Surrogate-model predictions

{"formula": "monoclinic ZrO2", "case": "La replacing a Zr atom paired with Mn at a Zr site", "xc": "estimated HSE06", "complex binding energy, La_Zr(-1) + Mn_Zr(-1) → La_Zr–Mn_Zr(-2) [eV]": 0.18}
{"formula": "monoclinic HfO2", "sg": "P21/c", "case": "Se-on-O substitution next to Sr occupying one Hf site", "xc": "ML-estimated HSE06", "binding energy of the pair in charge state 0 [eV]": 1.71}
{"formula": "4H-SiC", "sg": "P63mc", "case": "complex of Ti at a Si site and a Na_i interstitial", "xc": "ML-predicted HSE06", "energy gain upon Ti_Si(-1) + Na_i(+1) → Ti_Si–Na_i(0) [eV]": 0.93}
{"formula": "β-Ga2O3", "sg": "C2/m", "case": "C_O-Cl_i pair", "xc": "ML-predicted HSE06", "pair binding energy at total charge -1 [eV]": 1.23}